Estimates for ideal, clean interfaces

tetragonal tin dioxide (110) with a tantalum nitride (11$\bar{2}$0) (P$\bar{6}$m2) overlayer by ML-predicted r²SCAN+rVV10 (remark: this method failed a lab check: work of separation) -> interface separation energy 2.7 J m-2
Im-3 IrAs3(100) on C2/m Ga2O3(100) by ML-predicted r²SCAN+rVV10 -> interface separation energy 0.3 J m-2
cubic HoTl(100) with a tetragonal Nb$_{5}$Te$_{4}$(110) overlayer by ML-predicted r²SCAN+rVV10 -> interface separation energy 1.8 J m-2
tetragonal niobium phosphide (103) with an orthorhombic molybdenum diphosphide (111) overlayer by ML-predicted r²SCAN+rVV10 -> interface separation energy 2 J m-2